Approximate values from a learned model (not calculations).

1. interface between Ti₀.₇Sc₀.₃O₁.₈₅ and 4H-SiC: ML-r2SCAN with hybrid band edges (remark: a learned potential made the glass; this method failed a lab check) electron barrier height -0.32 eV
2. PaNi₂RuGa₄ (R3̄m, no. 166): ML-DFT-r2SCAN enthalpy of formation -0.42 eV per atom